ML-r2SCAN predicts that Au2Rh3PtBi6Sr4 [Cmcm, #63] has an average interband contribution to Im(ε) in the 800–2500 nm range of 31. ML-r2SCAN predicts that In8Au4La [P4/mmm, #123] has a ρ × λ (best axis) of 16 ×10⁻¹⁶ Ω m². ML-r2SCAN gives CuSr2O2Se [P4/mmm, #123] a vibrational Helmholtz energy A_vib at 200 K of 21 meV/atom. ML-r²SCAN + SOC gives SnZn4Zr3Gd4O17 [P-1, #2] an electronic band gap at the r2SCAN+SOC level of 2.5 eV. ML-r2SCAN gives Ag2SiSe3 [Imm2, #44] a zero-point vibrational energy (ZPVE) of 28 meV/atom. ML-r²SCAN+U gives Fe7CuGe4O16 [Pc, #7] an energy by which FM order is favored over the best competing order of -36 meV per magnetic atom. ML-r2SCAN gives Pd2Ca3Sr2 [C2/m, #12] a resistivity–mean free path product (ρλ) of 34 ×10⁻¹⁶ Ω m². ML-r²SCAN+rVV10 and r²SCAN predicts that SrGeTe2 [Pmc2_1, #26] has a maximum thickness-mode electromechanical coupling coefficient k_t² of 2.2 %. ML-r²SCAN and r²SCAN+rVV10 predicts that YCsSiS4 [P2_12_12_1, #19] has a largest ωLO among the polar modes of 585 1/cm. ML-PBEsol predicts that PuCrGe [P4/nmm] has an elastic modulus of 147 GPa. ML-r2SCAN gives TaPd5Te [P4/mmm] a stiffness coefficient c13 of 114 GPa. ML-r²SCAN shifted to the HSE06 gap predicts that BaZn2H2F8 [C2/m, #12] has a lowest photon energy with direct absorption coefficient α_dir ≥ 1 μm⁻¹ of 8.2 eV.